Output of a DFT surrogate for known or invented materials (not calculations).

compound & symmetry & method & mean electron mass [electron masses] \\
\hline
AgLa$_{2}$O$_{6}$Sb & P2$_{1}$/c & ML-DFT (r2SCAN) & 0.63 \\
AuCsF$_{6}$K & I-42m & ML-DFT (r2SCAN) & 11.6 \\
BCsFe$_{2}$Se$_{4}$ & I222 & ML-r2SCAN+rVV10 & 4.1 \\
H6C9BrCl & R-3c & ML-r2SCAN+rVV10 & 2.48 \\
C$_{13}$H$_{21}$Cl$_{2}$Ir & P-1 & ML-r2SCAN+rVV10 & 6.1 \\
Li2PuF6 & Immm & ML-DFT (r2SCAN) & 17.7 \\
Ba$_{2}$LaNaO$_{12}$Ti$_{4}$ & I4/mmm & ML-DFT (r2SCAN) & 0.64 \\
Cl$_{3}$F$_{3}$ORb$_{8}$ & R-3m & ML-r2SCAN+rVV10 & 0.51 \\
Cs$_{3}$O$_{12}$S$_{3}$Yb & P6/mmm & ML-r2SCAN+rVV10, without spin-orbit coupling, over all directions & 35 \\
Co$_{3}$NiO$_{8}$ & Cmc2$_{1}$ & ML-r2SCAN+U & 6.2 \\
BeS (beryllium sulfide) & F-43m & ML-DFT (r2SCAN) & 0.38 \\
BiF$_{2}$NOPo & Pmm2 & ML-DFT (r2SCAN) & 0.46 \\